Neural-network predictions for materials that may not exist.

crystal & symmetry & functional & effective mass (holes) [m_0] \\
\hline
BaZnBr$_4$ & No. 52 & ML-r2SCAN+rVV10 & 3.0 \\
Bi$_4$Sb$_3$H$_5$O$_7$ & No. 140 & ML-r2SCAN+rVV10 & 0.8 \\